Crystal  Space group  System  Method  Remark  Result
boron phosphide  P63mc  point defect Be_B  an ML model of the study of a defect (r²SCAN, against HSE06's band edges)  further charges may be stable  defect's formation energy in mid-gap, under the growth that favours it 0.53 eV
tellurium dioxide  C2/c  point defect I_O, in the growth environment that most promotes this defect  ML-r²SCAN+rVV10 with HSE06 band edges  further charges may be stable  formation energy with Fermi level in mid gap 2.66 eV
Ag2InAlSe4  I-4  point defect Te_Se, in the growth environment that most promotes this defect  ML-r²SCAN+rVV10 with HSE06 band edges  further charges may be stable  formation energy with Fermi level in mid gap 0.21 eV
AgNiSbS3  P212121  Ag vacancy, in the growth that favours it most  ML-r²SCAN with HSE06 band edges  further charges may be stable  formation energy with Fermi level in mid gap 0.41 eV
MgZnSe2  Pmc21  point defect Rh_Mg, in the growth environment that most promotes this defect  ML-r²SCAN with HSE06 band edges  further charges may be stable  formation energy with Fermi level in mid gap 1.55 eV
Ba2SiTe2S2  P-31c  Si on Ba's site, in the growth that favours it most  ML-r²SCAN+rVV10 with HSE06 band edges  further charges may be stable  formation energy with Fermi level in mid gap 1.89 eV
cadmium diphosphide  P43212  point defect La_Cd  an ML model of the study of a defect (r²SCAN, against HSE06's band edges)  further charges may be stable  defect's formation energy in mid-gap, under the growth that favours it 1.74 eV
Co2P2IrO9  P-1  point defect V_Co, in the growth environment that most promotes this defect  ML-r²SCAN with HSE06 band edges  further charges may be stable  formation energy with Fermi level in mid gap 0.50 eV